According to ML-DD-RSH-CAM, Te vacancy in Li3GeSb3Te7 [P3m1] (remark: further charges may be stable) has a trap level Et − Ev (0/-1) of 0.53 eV.